Machine-learning estimates, not calculations

rutile SnO2 [P42/mnm], Be on the Sn site paired with Zn in place of one Sn atom / ML-predicted HSE06 / charge-neutral pair binding energy 1.62 eV
polar orthorhombic HfO2, B on Hf's site next to Ti on Hf's site / ML-predicted HSE06 / complex binding energy, B_Hf(-1) + Ti_Hf(0) → B_Hf–Ti_Hf(-1) 0.41 eV
HfSiO4 [I41/amd], nearest-neighbour pair of one F atom in an interstitial position and the Sc-on-Si substitution / ML-predicted HSE06 / binding energy (positive if they attract) (between neutral defects) 1.51 eV
wurtzite GaN, W replacing a Ga atom beside Ta in place of one Ga atom / ML-predicted HSE06 / neutral-state association energy 0.76 eV
cubic Y2O3 [Ia-3], F_O-Ta_Y pair / estimated HSE06 / charge-conserving binding energy for F_O(-1) + Ta_Y(0) → F_O–Ta_Y(-1) 0.49 eV
cubic gallium monoarsenide, silicon replacing gallium paired with the vanadium interstitial / ML-HSE06 / pairing energy (positive if bound) for Fermi level in the middle of the gap -0.21 eV
zinc-blende SiGe [F-43m], nearest-neighbor pair of a nickel atom at an interstitial site and a fluorine interstitial, an ordered alloy / surrogate HSE06 / complex binding energy for total charge -1 0.26 eV
3C-SiC, complex of Be at a site normally held by Si and the Co_i defect at nearest-neighbour separation / ML-estimated HSE06 / binding energy for Be_Si(-2) + Co_i(+1) → Be_Si–Co_i(-1) 1.97 eV
rhombohedral LaAlO3 [R-3c], interstitial C atom immediately neighbouring a single Ga atom replacing La / ML-predicted HSE06 / E_B (neutral) 1.58 eV
orthorhombic Si2N2O, Ba_Si substitution paired with Sc in place of one Si atom / ML-HSE06 / complex binding energy with E_F at mid-gap -0.65 eV
InGaZnO4 [P2/m], Hf on Zn's site next to interstitial Fe, an ordered alloy / estimated HSE06 / complex binding energy for total charge +5 -1.67 eV
beta-Si3N4 [P63/m], nearest-neighbor pair of a Li interstitial and a Cd atom occupying a Si site / ML-HSE06 / binding energy of the pair in charge state -1 1.7 eV
α-quartz SiO2, niobium replacing a silicon atom next to a fluorine interstitial / ML-estimated HSE06 / fixed-charge binding energy for Nb_Si(-1) + F_i(-1) → Nb_Si–F_i(-2) -0.03 eV
rock-salt MgO, Al_Mg-Hf_Mg pair / ML-predicted HSE06 / neutral-state association energy 0.39 eV
zinc-blende CdTe [F-43m], O on Te's site next to P on Te's site / estimated HSE06 / binding energy (positive if they attract) (Fermi level at the valence band's top) 0.25 eV
θ-Al2O3, C_Al-Ga_Al complex / ML-HSE06 / energy released by the reaction C_Al(+2) + Ga_Al(0) → C_Al–Ga_Al(+2) 0.02 eV
HfZrO4 [Pc], Lu substituting for Hf directly beside substitutional Sc on the Hf site, an ordered alloy / ML-HSE06 / complex binding energy for total charge +1 0.91 eV
α-quartz GeO2 [P3121], Zn on Ge's site next to interstitial Ni / surrogate HSE06 / complex binding energy for total charge +1 3.07 eV
m-ZrO2, first-neighbour pair formed by the Sc_Zr substitutional defect and a vacant Zr site / ML-estimated HSE06 / binding energy of the complex formed via Sc_Zr(-1) + v_Zr(-4) → Sc_Zr–v_Zr(-5) -0.57 eV
c-Si, nearest-neighbour pair of substitutional Ga on the Si site and Se at a site normally held by Si / estimated HSE06 / binding energy (attraction positive) for Ga_Si(-1) + Se_Si(+1) → Ga_Si–Se_Si(0) 0.99 eV
zircon (ZrSiO4), Zr vacancy paired with a vacancy left by a missing Si atom at nearest-neighbour distance / estimated HSE06 / binding energy (positive if they attract) (between neutral defects) 1.8 eV
monoclinic Ga2O3, I on O's site next to Sn on Ga's site / estimated HSE06 / defect-pair binding energy for I_O(+3) + Sn_Ga(+1) → I_O–Sn_Ga(+4) -1.47 eV
cuprite Cu2O, complex of substitutional C on the Cu site and C occupying one O site at nearest-neighbour separation / estimated HSE06 / charge-conserving binding energy for C_Cu(+1) + C_O(0) → C_Cu–C_O(+1) 1.99 eV
zinc-blende AlAs, first-neighbour pair formed by N at a site normally held by As and an empty Al lattice site / surrogate HSE06 / binding energy of the pair in charge state 0 0.16 eV
cubic scandium oxide, vanadium at an interstitial site complexed with Zn replacing Sc / ML-HSE06 / E_bind (Zn_Sc^{-1} + vanadium_i^{+1} ⇌ (Zn_Sc-vanadium_i)^{0}, energy released on pairing) 1.08 eV
BN [F-43m], N-on-B substitution as a nearest neighbour of S occupying one N site / ML-predicted HSE06 / fixed-charge binding energy (q = 0) 2.93 eV
In0.5Ga0.5As, with In and Ga in alternate (001) planes (the real alloy is mostly random), nearest-neighbour pair of La at a site normally held by In and a single Mn interstitial / ML-estimated HSE06 / binding energy (positive if they attract) (La_In(0) + Mn_i(+2) → La_In–Mn_i(+2)) 0.19 eV
2H-MoS2 [P63/mmc], Cl-on-S substitution and one Fe atom in an interstitial position on neighbouring sites / estimated HSE06 / energy released by the reaction Cl_S(+1) + Fe_i(+1) → Cl_S–Fe_i(+2) -0.33 eV
2H-WSe2, C on the Se site paired with a Cu_i interstitial / ML-HSE06 / binding energy (positive if they attract) (between neutral defects) 1.8 eV
zinc-blende InP, Al_In-Mn_i complex / estimated HSE06 / neutral complex dissociation energy 0.12 eV
fluorite CaF2, Sr_Ca-Ti_Ca complex / ML-predicted HSE06 / neutral binding energy 0.19 eV
wurtzite ZnO, first-neighbour pair formed by N on the O sublattice and the Lu_Zn substitutional defect / ML-predicted HSE06 / pair binding energy for a Fermi level at mid-gap 0.55 eV